Machine-learning estimates, not calculations

P63/mmc PdTe(0001) on P-62m TaN(10-10) by ML-estimated r2SCAN+rVV10 → work of separation 2.87 J m-2
cubic V₃Sb(100)/cubic NaF(100) stack by ML-estimated r2SCAN+rVV10 (remark: this method failed a lab check: work of separation) → work of separation 0.65 J m-2
tetragonal NbTe₄(110)/fcc Au(110) stack by ML-estimated r2SCAN+rVV10 → work of separation 0.97 J m-2
Cmcm TaB(001) on Cmcm NiB(010) by ML-estimated r2SCAN+rVV10 → work of separation 4.08 J m-2
I4/m Zr5Te4(110) on R-3m NaLuS2(10-14) by ML-estimated r2SCAN+rVV10 (remark: this method failed a lab check: work of separation) → work of separation 0.82 J m-2
Fm-3m LiI(111) on F-43m CuI(111)A by ML-estimated r2SCAN+rVV10 → work of separation 0.58 J m-2
cubic Fe(100)/hexagonal TaB₂(0001) stack by ML-estimated r2SCAN+rVV10 → work of separation 5.02 J m-2
cubic TlBr(110)/monoclinic Cu₂SnS₃(010) stack by ML-estimated r2SCAN+rVV10 → work of separation 0.59 J m-2
MAX-phase Ti₂GaN(0001)/tetragonal Zr₂Si(101) stack by ML-estimated r2SCAN+rVV10 → work of separation 3.59 J m-2
orthorhombic GeS(100)/anti-PbCl2-type Cs₂S(101) stack by ML-estimated r2SCAN+rVV10 → work of separation 0.39 J m-2
tetragonal Ga₂AsP(100) [zincblende (110)]/cubic PbS(100) stack by ML-estimated r2SCAN+rVV10 → work of separation 0.5 J m-2
cuprite Cu₂O(110)/orthorhombic BaPbO₃(001) stack by ML-estimated r2SCAN+rVV10 → work of separation 1.69 J m-2